Output of a DFT surrogate for known or invented materials (not simulated directly).

When cubic LaS(100) on top of monoclinic ZrO2(110) is calculated with ML-r2SCAN+rVV10 with HSE06 band edges (remark: this method failed a lab check), the n-type Schottky barrier is 0.62 eV. When Pm-3m TmIn3(100) on P2/c InTaO4(010) is calculated with ML-r2SCAN+rVV10 with HSE06 band edges (remark: this method failed a lab check; 4f levels left out), the n-type Schottky barrier is 0.97 eV. We ran ML-r2SCAN+rVV10 with HSE06 band edges on P63/mmc AuSn(10-11) on F-43m ZnS(110) (remark: this method failed a lab check) and found that its n-type Schottky barrier is 1.68 eV. When cubic LaSn3(100) on top of hexagonal Li3P(0001) is calculated with ML-r2SCAN+rVV10 with HSE06 band edges (remark: this method failed a lab check), the n-type Schottky barrier is 0.07 eV. We ran ML-r2SCAN+rVV10 with HSE06 band edges on P21/c Co2Al9(001) on Cmcm KCuO2(010) (remark: this method failed a lab check) and found that its n-type Schottky barrier is 0.39 eV. We ran ML-r2SCAN+rVV10 with HSE06 band edges on Fm-3m HfN(100) on I-42d AgGaTe2(101) (remark: this method failed a lab check) and found that its n-type Schottky barrier is 0.54 eV. When I4/mmm Mn3Ga(112) on Cm InGa3N4(010) [wurtzite (11-20)] is calculated with ML-r2SCAN+rVV10 with HSE06 band edges (remark: this method failed a lab check), the n-type Schottky barrier is 0.30 eV. When cubic PrHg(110) on top of cubic ZnAl2O4(100) is calculated with ML-r2SCAN+rVV10 with HSE06 band edges (remark: this method failed a lab check; 4f levels left out), the n-type Schottky barrier is 1.92 eV. We ran ML-r2SCAN+rVV10 with HSE06 band edges on cubic TiN(100) on top of orthorhombic BaCu2Se2(001) (remark: this method failed a lab check) and found that its n-type Schottky barrier is 0.67 eV. When monoclinic Ta2Te3(20-1) on top of orthorhombic CdP2(010) is calculated with ML-r2SCAN+rVV10 with HSE06 band edges (remark: this method failed a lab check), the n-type Schottky barrier is 1.75 eV. When tetragonal IrO2(101) on top of orthorhombic BiInO3(100) is calculated with ML-r2SCAN+rVV10 with HSE06 band edges (remark: this method failed a lab check), the n-type Schottky barrier is 1.97 eV. We ran ML-r2SCAN+rVV10 with HSE06 band edges on tetragonal Ni2B(101) on top of cubic SrTe(100) (remark: this method failed a lab check) and found that its n-type Schottky barrier is 0.81 eV. When tetragonal MoSi2(101) on top of cubic TlCl(100) is calculated with ML-r2SCAN+rVV10 with HSE06 band edges (remark: this method failed a lab check), the n-type Schottky barrier is 1.23 eV. When orthorhombic Ni2Si(001) on top of hexagonal WSe2(0001) is calculated with ML-r2SCAN+rVV10 with HSE06 band edges (remark: this method failed a lab check), the n-type Schottky barrier is 0.59 eV. We ran ML-r2SCAN+rVV10 with HSE06 band edges on cubic LaPd3(100) on top of rhombohedral KYS2(0001), coincidence cell 4 (remark: this method failed a lab check) and found that its n-type Schottky barrier is 2.36 eV. When cubic Na(100) on top of hexagonal WSe2(0001) is calculated with ML-r2SCAN+rVV10 with HSE06 band edges (remark: this method failed a lab check), the n-type Schottky barrier is 0.37 eV. We ran ML-r2SCAN+rVV10 with HSE06 band edges on tetragonal YSi2(001) on top of tetragonal BaTiO3(100) (remark: this method failed a lab check) and found that its n-type Schottky barrier is 0.20 eV. We ran ML-r2SCAN+rVV10 with HSE06 band edges on cubic LaS(100) on top of rhombohedral La2GeI2(0001) (remark: this method failed a lab check) and found that its n-type Schottky barrier is -0.15 eV. When Pm-3m TiRu(111) on Fm-3m BaF2(110) is calculated with ML-r2SCAN+rVV10 with HSE06 band edges (remark: this method failed a lab check), the n-type Schottky barrier is 2.09 eV. When cubic AuZn(110) on top of TiO2(110) [P42/mnm], coincidence cell 2 is calculated with ML-r2SCAN+rVV10 with HSE06 band edges (remark: this method failed a lab check), the n-type Schottky barrier is 0.46 eV. We ran ML-r2SCAN+rVV10 with HSE06 band edges on cubic Ti3AlN(110) on top of orthorhombic PdF4(100) (remark: this method failed a lab check) and found that its n-type Schottky barrier is 1.03 eV. When P6222 NbSi2(10-10) on Cmcm InPO4(011) is calculated with ML-r2SCAN+rVV10 with HSE06 band edges (remark: this method failed a lab check), the n-type Schottky barrier is 1.10 eV. We ran ML-r2SCAN+rVV10 with HSE06 band edges on orthorhombic Nb2C(100) on top of orthorhombic Ta3N5(001) (remark: this method failed a lab check) and found that its n-type Schottky barrier is 0.20 eV. We ran ML-r2SCAN+rVV10 with HSE06 band edges on cubic Mo(110) on top of orthorhombic AlGaN2(010) [wurtzite (10-10)] (remark: this method failed a lab check) and found that its n-type Schottky barrier is 1.85 eV.